Calculated results with some random noise added

| Crystal | Space group | Case | Theory | Remark | Result |
|---|---|---|---|---|---|
| ZnGaInO₄ | P2/m | Li–Si defect pair (Li_Zn–Si_Ga), compositionally ordered alloy | approximate HSE06 | - | E_CBM - E(0/+) 2.5 eV |
| HfZrO4 | Pc | La on Hf's site next to W on Hf's site, an ordered alloy | approximate HSE06 | some electrons of La_Hf–W_Hf(-4) may be the host's own; some electrons of La_Hf–W_Hf(-5) may be the host's own; La_Hf–W_Hf(-5) may not be converged | E_CBM - E(5-/4-) 0.51 eV |
| baddeleyite-type HfO₂ | - | Nb–vacancy defect pair (Nb_Hf–V_Hf) | approximate HSE06 | Nb_Hf–v_Hf(-4) may not be converged; Nb_Hf–v_Hf(-5) may not be converged; Nb_Hf–v_Hf can rearrange into a lower defect; at or just beyond a band edge in HSE06 | E_CBM - E(5-/4-) -0.1 eV |
| alpha-Al₂O₃ | - | C–Mg defect pair (C_Al–Mg_Al) | approximate HSE06 | - | E_CBM - E(-/0) 2.78 eV |